Estimates, from a fitted model

Columns: ML-estimated band gap [eV]; ML-estimated formation enthalpy [eV/atom]; ML-estimated volume per atom [Å³]
Zn(BiI3)2 | 1.62 -0.46 39.8
Sr2GeO4 | 5.08 -2.86 15.02
Al0.09Co0.03Ga0.38In0.5P (F-43m, No. 216) | 1.88 -0.43 22.6
NdCoTeO | 0.89 -1.88 19.38
Li0.7Co2.3O4 | 1.38 -1.42 9.55
MgK2GeSe4 | 2.68 -1.12 27.2
SSe0.02O1.98 | 3.60 -1.11 17.49
Mn0.5Cd0.5O | 2.34 -1.68 12.06